Crystal; Space group; Method; Result
monolayer WSSe (Se side down)/In(001); -; ML-r2SCAN+rVV10; unrelaxed separation energy per unit area 0.38 J/m2
hexagonal YCl3; P6_3/m, No. 176; ML-r2SCAN and HSE06; high-frequency relative permittivity 3.35